Estimates from a network trained on simulations (not simulated directly)

With ML-HSE, we obtain for KNd₂Cu₄AsS₈ (Cmcm) an ε_inf of 6.74.
Calculations on Y₈AuIn₇O₂₄ (P1̄) with ML-r²SCAN yield an ε_elec from r2SCAN of 4.59.
With ML-HSE, we obtain for Zn4B2O7 (C2) an ε_inf of 3.03.
With ML-r²SCAN, we obtain for YZn₇O₃F₁₃ (P1̄) an ε_elec from r2SCAN of 2.64.
With ML-r²SCAN, we obtain for Rb₂LiGaSb₂ (Ibam) an ε_elec from r2SCAN of 7.60.
With ML-r²SCAN, we obtain for Hg₂Ga₄SnSiP₈ (Pm) an ε_elec from r2SCAN of 10.7.
With ML-r²SCAN, we obtain for calcium diselenite (Pbca) an ε_inf of 3.17.
With ML-r2SCAN and r2SCAN+rVV10, we obtain for cesium tetrabromothallate(III) (I4₁/a) an ε_inf of 3.40.
Calculations on CaY2Al2ZnTe8 (P21) with ML-HSE yield an ε_inf of 6.99.
Calculations on SrAg₂TiS₄ (I222) with ML-HSE yield an ε_inf of 6.87.
With ML-HSE, we obtain for CsAcGe₃Te₂S₅ (Pmma) an ε_inf of 5.72.
With ML-r²SCAN, we obtain for FrSbCl₄ (C2/m) an ε_elec from r2SCAN of 3.26.